Estimated by a model fitted to DFT

According to estimated HSE06, diffusing Sn interstitials carrying total charge 0 in bixbyite In2O3 has a migration barrier of 1.29 eV.
At the surrogate r2SCAN level, Ni_Al bound to a nearest-neighbour Al vacancy in the -2 charge state in Al2O3 (C2/m) (θ-phase) shows a migration barrier of 2.77 eV.
At the ML-HSE06 level, B on the Si site paired with a Si vacancy in charge state +1 in silicon shows a long-range migration barrier of 2.18 eV.
At the surrogate HSE06 level, interstitial As atoms [+3] in Y3Al5O12 (Ia-3d) (garnet) shows a hopping barrier for long-range diffusion of 1.31 eV.
According to ML-r2SCAN, Cr on the N site paired with a N vacancy in rock-salt TiN has a kinetic barrier to long-range diffusion of 3.86 eV.
According to ML-HSE06, N-site Te with an adjacent N vacancy with charge 0 in AlN (P63mc) (wurtzite) has a diffusion barrier of 5.05 eV.
According to ML-r2SCAN, Cu on interstitial sites in charge state +3 in rutile SnO2 has a diffusion barrier of 0.43 eV.
At the surrogate r2SCAN level, Hf on interstitial sites, q = +4 in ZnTe (F-43m) (zinc-blende) shows a migration enthalpy of 1.71 eV.
At the ML-predicted HSE06 level, the +3 state of interstitial Cr atoms in ZrO2 (P42/nmc) (tetragonal) shows a diffusion barrier of 2.23 eV.
According to estimated HSE06, C migration by the interstitial mechanism in GeO2 (P42/mnm) (rutile, charge +4) has an energy barrier for diffusion (excluding formation) of 1.25 eV.
At the ML-estimated r2SCAN level, Cu(i) in charge state -1 in HfO2 (Pca21) (polar orthorhombic) shows a hopping barrier for long-range diffusion of 1.17 eV.
At the ML-HSE06 level, Re migration by the vacancy mechanism in SiC (F-43m) (3C, on C's site, paired with a vacancy of C, charge -1) shows a migration barrier of 4.74 eV.
According to ML-estimated r2SCAN, Cd substituting C and migrating via a C vacancy in the 0 charge state in C (diamond-cubic) has a diffusion barrier of 9.7 eV.
At the ML-predicted r2SCAN level, Ge on interstitial sites, q = +2 in rhombohedral LiTaO3 shows a migration barrier of 1.59 eV.
According to estimated r2SCAN, Ba migration by the vacancy mechanism in Sc2O3 (Ia-3) (bixbyite, on Sc's site, paired with a vacancy of Sc, charge -4) has a rate-limiting migration barrier of 2.83 eV.
At the estimated r2SCAN level, vacancy-assisted O on Ge sites (with V_Ge) carrying total charge -2 in Ge (diamond-cubic) shows a migration barrier of 1.29 eV.
At the estimated r2SCAN level, vacancy-assisted Si on O sites (with V_O) in the 0 charge state in litharge-type SnO shows a kinetic barrier to long-range diffusion of 1.8 eV.
At the estimated r2SCAN level, the interstitial Sb atom, q = +2 in GaP (zinc-blende) shows a migration energy of 1.18 eV.
At the estimated r2SCAN level, Zn-site Ta with an adjacent Zn vacancy in charge state -2 in ZnSe (F-43m) (zinc-blende) shows an activation energy for migration of 1.66 eV.
According to ML-r2SCAN, substitutional In on the Ag sublattice diffusing with a Ag vacancy in fcc Ag has a kinetic barrier to long-range diffusion of 0.68 eV.
At the estimated HSE06 level, interstitial Nb atoms in charge state +3 in MgO (rock-salt) shows a hopping barrier for long-range diffusion of 1.94 eV.
According to surrogate HSE06, Ti_i(+4) in zinc-blende CdTe has a migration barrier of 1.38 eV.
At the surrogate r2SCAN level, Se on interstitial sites with charge 0 in orthorhombic Si2N2O shows a rate-limiting migration barrier of 0.64 eV.
According to ML-estimated HSE06, migration of interstitial Te in La2O3 (P-3m1) (hexagonal, charge 0) has a migration barrier of 0.73 eV.